Surrogate-model predictions for known or invented materials (not calculations).

formula  space group  method  remark  estimated VBM–CBM gap [eV]
SrCdSe2  P-4m2  ML-G0W0 with spin-orbit coupling  -  2.5
CsLi11TaSb3S16  P-1  ML-HSE06  -  3.2
Ba$_4$YNaW$_2$O$_{12}$  P4/mmm  ML-HSE06  -  3.7
Ga$_5$P$_3$Se$_2$S  Pmm2  ML-HSE06  -  2.1
La$_5$As$_2$O$_{10}$Cl  C2/m  ML-GW (G0W0 from r2SCAN)  -  5.2
Li$_4$CaMgSbPt$_3$  P3m1  ML-HSE06  -  0.0
Mg5Se4S  R-3m  ML-HSE06  -  2.8
Al$_5$BiP$_4$  Cc  ML-G0W0 with spin-orbit coupling  -  1.7
VCrBi$_3$O$_8$  P-31m  ML-HSE06  -  1.5
Na$_2$Li$_2$OsO$_6$  C2  ML-HSE06  -  2.5
AgScS2  R-3m  ML-DD-r2SCANH  -  2.6
La$_3$Hf$_{18}$MnN$_7$  Pmn2$_1$  ML-HSE06  -  0.0
Ba2Sr2Pa2TaSbO11F  I41  ML-HSE06  -  0.5
La$_6$Hf$_3$Sc$_3$N$_{10}$  Pm  ML-HSE06  -  0.0
Dy$_9$S$_8$F$_{11}$  P6$_3$/mmc  ML-HSE06  4f levels left out  3.0
KAg2PrI6  C2  ML-HSE06  4f levels left out  3.4